Surrogate-model predictions

We ran ML-predicted HSE06 on Lu on Hf's site next to Si on Hf's site in HfO2 (Pca21) (remark: shallow levels aren't counted) and found that its transition level above valence band (-1/-2) is 5.19 eV.